Estimates for ideal, clean interfaces

cubic Fe4N(110) grown on trigonal Te(10-10); surrogate r²SCAN+rVV10 (remark: this method failed a lab check: work of separation); work of separation: 2.63 J/m²
hcp Lu(10-11) grown on hexagonal Zr5Al3C(10-11); surrogate r²SCAN+rVV10; work of separation: 3.02 J/m²
cubic LaN(100) grown on β-ThCl4(001); surrogate r²SCAN+rVV10; work of separation: 0.79 J/m²
cubic Laves phase ScNi2(110) grown on rhombohedral SrCN2(11-20); surrogate r²SCAN+rVV10 (remark: this method failed a lab check: work of separation); work of separation: 1.25 J/m²